Estimates from a network trained on simulations for possibly hypothetical materials (not first-principles results)

[ML-r2SCAN] AlSi₂Th₂ in P4/mbm, #127: plasma frequency = 3.15 eV
[ML-r2SCAN] C₁₀Pb₂Sc₃Ti₂Zr₆ in R-3m, #166: plasma frequency = 2.97 eV